Estimates for ideal, clean interfaces

estimated r2SCAN+rVV10 predicts that I4/mcm titanium diantimonide (110) with a Fm-3m iridium(110) overlayer has a work of separation of 4.04 J/m².